ML-r²SCAN+rVV10 with HSE06 band edges predicts that 1L α-In2Se3 (tetrahedral In down) contacted by HfTe2 (remark: this method failed a lab check) has an electron Schottky barrier of 0.91 eV.

ML-r²SCAN+rVV10 gives F-43m CdS(111)B on Cm ScAl3N4(010) [wurtzite (11-20)] (remark: this method failed a lab check) a work of separation W_sep of 1.26 J m-2.

ML-r2SCAN gives tetragonal CaGe2PtSi (I4mm) an unscreened plasma frequency of 4.91 eV.

ML-HSE06 + SOC gives the In0.3125Ga0.6875As0.25Sb0.75/In0.8125Ga0.1875As0.625P0.375 heterojunction on a (001) InAs0.8125Sb0.1875 substrate (remark: this method failed a lab check) a conduction band offset of the second layer with respect to the first layer of -0.33 eV.

ML-r2SCAN predicts that monoclinic Ir2Sc3Y2 (C2/m) has a K0 of 79 GPa.

ML-r²SCAN with HSE06's shift predicts that a-Ge16Te19Se65 (remark: a learned potential made the glass; this method failed a lab check) has an estimated Tauc gap of 1.26 eV.

ML-r²SCAN+rVV10 predicts that bilayer Nb2CuTe4 (remark: this method failed a lab check) has an ideal work of separation of 0.414 J m-2.

ML-r²SCAN+rVV10 with HSE06 band edges predicts that a SrTiO3(100)/As2Te3(201) stack has a valence band offset of the film with respect to the substrate of -1.56 eV.

ML-r2SCAN predicts that hexagonal Co5Mn4Sb4 (P63mc) has a formation energy from the elements of -0.08 eV atom⁻¹.

ML-r²SCAN with HSE06 band edges gives copper-site magnesium in trigonal BaCu2S4Sn (P3121) (optimal growth conditions for forming the defect) (remark: further charges may be stable) an energy of defect formation with the Fermi level at the gap centre of 0.65 eV.

ML-r2SCAN predicts that the YGa–CdS(10-10) interface has an energy per unit interface area of -1.70 J m-2.

ML-r²SCAN+rVV10 predicts that Sn(100) on ZnF2(100) (remark: this method failed a lab check) has a work of separation W_sep of 0.30 J m-2.

ML-r²SCAN+rVV10 gives triclinic Br7GaInScSr (P-1) a CBM effective mass of 3.3 m_e.

ML-r²SCAN+rVV10 gives the (011) triclinic LiMgNa9Sb7Sm3 surface (P-1) a γ_surf of 0.59 J m-2.

ML-r²SCAN+rVV10 gives bilayer V2Te (remark: this method failed a lab check) an ideal work of separation of 0.424 J m-2.

ML-r2SCAN gives a dilute Ti impurity in cubic Zn (Fm-3m) an impurity solution energy relative to its pure element of -0.43 eV.